Crystal & Space group & Case & Functional & Remark & Result \\
\hline
Ag3TaSe4 & P-43m & - & ML-r2SCAN+rVV10 & - & effective mass of a hole (m*h) 0.74 m_e \\
YScHfAg & No. 99 & - & ML-r2SCAN & - & plasma energy 3.07 eV \\
ScAsO4 & I41/amd & Se on As's site & ML-HSE06 & further charges may be stable & donor level (+/0) above Ev 4.07 eV \\
Cs2Na4Gd3YSc2O12 & I4/m & C on O's site, in the growth that favours it most & ML-r2SCAN with HSE06 band edges & further charges may be stable & defect formation energy at mid-gap 4.03 eV \\
In0.9375Ga0.0625As/Al0.6875Ga0.3125Sb on In0.5Al0.5As(001) & - & - & ML-HSE06 + SOC & this method failed a lab check & electron barrier from the first layer into the second layer 1.05 eV \\
C10H4Br4N2 & Cc & - & ML-r2SCAN & without LO-TO splitting & highest-frequency Γ mode without LO–TO splitting 2981 1/cm \\
H-C-O-Si glass (45 at.% C, 5 at.% O and 5 at.% Si, balance H, density 1.916 g/cm³) & - & - & ML-r2SCAN+rVV10 & a learned potential made the glass & elastic modulus (E) 94 GPa \\
In0.3125Ga0.6875As0.75Sb0.25/AlSb0.4375As0.5625 heterojunction, strained to GaAs (001) & - & - & ML-HSE06 + SOC & this method failed a lab check & electron barrier from the first layer into the second layer 0.23 eV \\
RbRaP & No. 62 & - & ML-r2SCAN & - & E_f -0.76 eV atom⁻¹ \\
AgGa5S8 & F-43m & - & ML-r2SCAN & - & optical permittivity ε_opt 7.69 \\
aragonite-type samarium orthoborate & - & - & ML-r2SCAN, quasi-harmonic to first order & - & r2SCAN-calculated average linear thermal expansivity at T = 300 K 10.6 ×10⁻⁶ K⁻¹ \\
N in Ni at 500 K & - & - & ML-r2SCAN & - & GB segregation free energy -0.89 eV \\